At the ML-HSE06 with spin–orbit coupling level, the interface of Ge with Si0.15625Ge0.78125Sn0.0625 on a (001) Si substrate (remark: this method failed a lab check) shows an Ev(first layer) - Ev(second layer) of 0.0 eV.
At the ML-HSE06 with spin–orbit coupling level, the interface of InxAl1−xAs (x = 0.25) with AlAs on a (001) InP substrate (remark: this method failed a lab check) shows an Ev(first layer) - Ev(second layer) of 0.1 eV.